| Compound | Method | Remark | Modulus of elasticity in tension [GPa] |
|---|---|---|---|
| non-crystalline Ge<sub>0.32</sub>Sb<sub>0.04</sub>Te<sub>0.44</sub>Se<sub>0.2</sub> | ML-r²SCAN+rVV10 | a learned potential made the glass | 21.1 |
| amorphous Zn62W22Sn16 oxide | ML-r²SCAN+rVV10 | a learned potential made the glass | 80 |